Neural-network predictions for real and hypothetical materials (not first-principles results):

ML-r2SCAN run on MnNi5Zn4 [No. 123] finished: plasma frequency = 5.2 eV
ML-r2SCAN run on Zr10Ag2Bi3As3 [I41/amd] finished: E_f = -0.7 eV per atom
ML-r2SCAN run on SmZn [Pm-3m] finished: K0 = 59 GPa
ML-r2SCAN+rVV10 run on hydrogen fluoride (HF) [No. 36] finished: hole effective mass = 6 m_0
ML-r2SCAN run on ScIn3 on BeTe(001) finished: interfacial energy σ = 0.0 J/m²
ML-HSE06 run on ScAs3S6 [P21/m], (100) surface, from the bulk band edges finished: E_vac − E_VBM = 5.4 eV
ML-r2SCAN+rVV10 on a learned potential's paths run on HgCd3S4 [P-43m], Cd migration by the vacancy mechanism, charge: 2, path: the easiest finished: activation energy for migration = 0.9 eV
ML-r2SCAN+rVV10 run on AcMgGeI [No. 166] finished: E_f = -1.1 eV per atom
ML-rev-vdW-DF2 run on Nb3SI3Cl4 [P3m1] finished: E_f = -1.1 eV per atom
ML-r2SCAN with HSE06 band edges run on N-terminated diamond(100) with a HfGe overlayer (remark: this method failed a lab check) finished: n-type barrier height = 3.4 eV
ML-HSE06 run on Sc3SbO6 [Ibca] finished: estimated energy band gap = 3.3 eV
ML-r2SCAN with HSE06 band edges run on SrAu2O4 [No. 88], bromine incorporated on the oxygen sublattice (remark: further charges may be stable) finished: (0/-) thermodynamic transition level above the valence band edge = 2.8 eV
ML-r2SCAN run on Y8PtIn2 [No. 12] finished: E_f = -0.5 eV per atom
ML-r2SCAN run on Cs3Rh(OH)6 [R-3c] finished: E_f = -1.3 eV per atom
ML-r2SCAN and r2SCAN+rVV10 run on Ca2Ga2Se5 [P-3m1] finished: electronic dielectric constant = 6.2
ML-RPBE run on SrPt5Ge3 [No. 63], (100) facet finished: ΔE_H (RPBE) = -0.4 eV
ML-r2SCAN run on V4BSbCO [No. 1], V–Sb antisite pair, charge: 0 finished: formation energy of a pair of neighbouring anti-site defects = 3.2 eV
ML-r2SCAN run on IrRu on amorphous Al2O3 with 4.5 O/nm² between them (remark: a learned potential made the glass; this method failed a lab check) finished: gate electrode EWF = 5.6 eV
ML-r2SCAN run on NbIrRh2 [Fm-3m], (111) surface finished: workfunction = 4.8 eV
ML-G0W0 with spin-orbit coupling run on RbTh2As2Sb [No. 164] finished: estimated energy band gap = 0.8 eV
ML-r2SCAN+rVV10 run on Pd2AuP [Fm-3m], (211) surface finished: surface energy γ = 1.1 J/m²
ML-RPBE run on ZrAuC2 [No. 166], (0001) facet finished: E_ads of CH3 (RPBE) = 1.0 eV
ML-r2SCAN run on Fe3Ge2Te6 [P-31c], (11-20) surface finished: DFT-r2SCAN adsorption energy of atomic nitrogen = 1.1 eV
ML-HSE06 run on Sc2TeS2 [No. 70] finished: E_f = -1.9 eV per atom